{"formula": "AlW2O7", "sg": "P2/c", "xc": "ML-r²SCAN", "modulus of elasticity in shear [GPa]": 108}
{"formula": "Ge2PtGa3", "sg": "P-3m1", "xc": "ML-r²SCAN", "modulus of elasticity in shear [GPa]": 24.7}
{"formula": "BaPdGa2Ge", "sg": "I4mm", "xc": "ML-r²SCAN", "modulus of elasticity in shear [GPa]": 31.9}
{"formula": "La3Co2In4", "sg": "P-6", "xc": "ML-r²SCAN", "modulus of elasticity in shear [GPa]": 30.7}